Estimates, from a fitted model

For each compound: ML-estimated direct band gap [eV]; ML-estimated atomic volume [Å³]; ML-estimated energy of formation [eV/at.]; ML-estimated melting point [kelvins]; ML-estimated band gap [eV]
P-1 H₉C₆ClBr₂N₂, 4.25 12.4 -0.14 416 3.83
BaCu₃Ti₄O₁₂, 2.15 10.6 -2.61 1755 1.77
Cu3Si2Ag2O8, 2.06 11.8 -1.58 1257 2.35
Zr₄HgSb₈H₁₆S₁₄N₂, 2.14 18.9 -0.51 740 1.84
Pnma BaHoCuS3, 2.42 23 -1.95 1606 2.35
LaMoN₃, 1.91 12.9 -1.05 1853 1.08
C8H6Br2Cl2ZnN4, 4.05 14.4 -0.13 559 3.60
Pb₀.₃Sr₀.₇Ti₀.₉₉₅Mn₀.₀₀₅O₃, 3.53 12.1 -3.17 1852 3.14
EuYbAgSe₃, 1.36 25 -1.63 1412 1.57
K₃LaS₈As₂, 2.80 28 -1.08 946 2.42
Tl₂Cr₀.₈In₁.₂SeS₃, 1.65 24 -0.64 1054 1.25
Cs₂AgBiBr₄.₇I₁.₃, 2.45 38 -1.20 815 2.18
C2/c K₃Sb(AsS₄)₂, 2.45 28 -0.68 724 2.03
BaS₄Tb₂, 2.81 26 -2.43 1982 2.77
Rb₃GeSe₃, 2.58 34 -1.17 965 2.49
CaRbAsSe₄, 2.06 30 -1.00 894 1.92
SbTeSe, 0.70 30 -0.15 823 0.73
Lu₂NiS₄, 1.45 20 -1.70 1730 1.20
RuS1.728Ge0.192, 1.12 16.0 -0.61 1613 1.01
K₃InS₃, 3.63 30 -1.29 1084 3.10
YbCo₂O₄, 1.81 10.9 -2.17 1974 1.84
C2/m KO₈RhSe₂, 2.86 14.5 -1.03 953 2.42
Pd₆PtS₁₀, 1.13 18.3 -0.33 1076 0.69
Zn₄O₅, 2.87 11.6 -1.61 1685 2.94